Estimates, from a fitted model

For each compound: ML-estimated heat conductivity [W/(m K)]; ML-estimated melting temperature [kelvin]
tellurium dibromide (TeBr₂) 0.97, 490
Zn₂PdO₄ (zinc palladium oxide) 5.9, 1500
BeSnAs₂ (beryllium tin arsenide) [I4̄2d] 10.9, 1200
Sr₃P₂Ru₂Ni₃O₁₅ 2.49, 1600
LaScS₂O 2.25, 1900
YSbS 14.4, 1800